Properties predicted by machine learning for known or invented materials:

At the ML-r²SCAN+rVV10 shifted to the HSE06 gap level, LaSiTe$_3$ [R$\bar{3}$, rhombohedral] shows a static refractive index n(0) of 2.83.
At the ML-r²SCAN+U+rVV10 shifted to the HSE06 gap level, V3OCl11 [P1] shows a static refractive index n(0) of 2.07.
According to ML-r²SCAN+U shifted to the HSE06 gap, CoTiF$_6$ [R$\bar{3}$, rhombohedral] has a static refractive index n(0) of 1.62.
According to ML-r²SCAN shifted to the HSE06 gap + SOC, K$_6$Ba$_4$Cd$_9$Te$_6$Se$_6$ [C2/c, monoclinic] has a static refractive index n(0) of 2.57.
According to ML-r²SCAN shifted to the HSE06 gap, Ca$_2$MnAs$_2$ [Cmc2$_1$, orthorhombic] has a static refractive index n(0) of 2.91.
At the ML-r²SCAN+rVV10 shifted to the HSE06 gap level, InSeF [P6$_3$mc, hexagonal] shows a static refractive index n(0) of 2.23.
According to ML-r²SCAN shifted to the HSE06 gap, CsKCuC$_2$O$_6$ [P$\bar{1}$, triclinic] has a static refractive index n(0) of 1.61.
According to ML-r²SCAN+U shifted to the HSE06 gap, Li$_5$Mn$_2$Si$_2$GeRhO$_{13}$ [P2/m, monoclinic] has a static refractive index n(0) of 1.91.
According to ML-r²SCAN+rVV10 shifted to the HSE06 gap, P$_3$H$_{29}$C$_{33}$Cl$_4$O$_{10}$ [Cc, monoclinic] has a static refractive index n(0) of 1.72.
At the ML-r²SCAN shifted to the HSE06 gap level, AlBa2TaO6 [P21/c] shows a static refractive index n(0) of 2.01.
At the ML-r²SCAN+U shifted to the HSE06 gap level, InGaCr$_2$O$_6$ [R3, rhombohedral] shows a static refractive index n(0) of 2.10.
At the ML-r²SCAN shifted to the HSE06 gap + SOC level, Rb$_2$MgHfTe$_4$ [P2/m, monoclinic] shows a static refractive index n(0) of 2.77.
According to ML-r²SCAN shifted to the HSE06 gap, CaHg$_3$F$_8$ [Pm$\bar{3}$m, cubic] has a static refractive index n(0) of 1.68.
According to ML-r²SCAN+rVV10 shifted to the HSE06 gap, C$_7$H$_7$NO$_6$W [C2/c, monoclinic] has a static refractive index n(0) of 1.83.
According to ML-r²SCAN+U+rVV10 shifted to the HSE06 gap, RbCsFe$_2$Br$_8$ [P$\bar{1}$, triclinic] has a static refractive index n(0) of 1.83.
At the ML-r²SCAN+rVV10 shifted to the HSE06 gap level, KCuCdS$_2$ [P2/c, monoclinic] shows a static refractive index n(0) of 2.13.
According to ML-r²SCAN+rVV10 shifted to the HSE06 gap, K$_2$LaBiSe$_4$ [P2/m, monoclinic] has a static refractive index n(0) of 2.59.
At the ML-r²SCAN shifted to the HSE06 gap level, AgZnF$_5$ [P$\bar{1}$, triclinic] shows a static refractive index n(0) of 2.07.
At the ML-r²SCAN+rVV10 shifted to the HSE06 gap level, K$_2$TlInCl$_6$ [P$\bar{1}$, triclinic] shows a static refractive index n(0) of 1.76.
At the ML-r²SCAN shifted to the HSE06 gap + SOC level, Cs2UO2Se2 [C2/m] shows a static refractive index n(0) of 2.15.
According to ML-r²SCAN+U shifted to the HSE06 gap, ZnNi$_2$F$_6$ [P4$_2$/mnm, tetragonal] has a static refractive index n(0) of 1.537.
At the ML-r²SCAN+rVV10 shifted to the HSE06 gap level, C$_{10}$H$_{14}$Mg$_4$O$_2$ [Cc, monoclinic] shows a static refractive index n(0) of 1.73.
At the ML-r²SCAN+U shifted to the HSE06 gap level, tetragonal AgMnF4 [I-42m, No. 121] shows a static refractive index n(0) of 1.75.
According to ML-r²SCAN+rVV10 shifted to the HSE06 gap, rhombohedral SrCaIn2Br6 [R3] has a static refractive index n(0) of 1.95.
At the ML-r²SCAN shifted to the HSE06 gap level, Zn$_2$As$_2$O$_7$ (zinc pyroarsenate) [C2/m, monoclinic] shows a static refractive index n(0) of 1.82.
According to ML-r²SCAN+U shifted to the HSE06 gap, NaUICl4 [C2/m] has a static refractive index n(0) of 1.76.
According to ML-r²SCAN shifted to the HSE06 gap + SOC, Hg2Ti(SO3)2 [R-3m] has a static refractive index n(0) of 2.32.
According to ML-r²SCAN+rVV10 shifted to the HSE06 gap, Na$_2$Li$_4$BiSb [Pmm2, orthorhombic] has a static refractive index n(0) of 2.86.
According to ML-r²SCAN+rVV10 shifted to the HSE06 gap, MoO2(PO3)2 [P21/c] has a static refractive index n(0) of 1.88.
According to ML-r²SCAN shifted to the HSE06 gap, Mg$_3$SeO$_2$ [P$\bar{3}$m1, trigonal] has a static refractive index n(0) of 2.05.
According to ML-r²SCAN shifted to the HSE06 gap, Mg$_4$CdHgF$_{12}$ [P$\bar{1}$, triclinic] has a static refractive index n(0) of 1.498.
According to ML-r²SCAN shifted to the HSE06 gap, ZnPt(CN)$_4$ (zinc tetracyanoplatinate) [P4$_2$/mcm, tetragonal] has a static refractive index n(0) of 1.69.